Surrogate-model predictions

compound, system, method, migration barrier [eV]
4H-carborundum, "Fe_i diffusion, q=+1", estimated HSE, 2.24
gallium(III) antimonide, "Sn_i diffusion, q=+2", surrogate r²SCAN, 1.17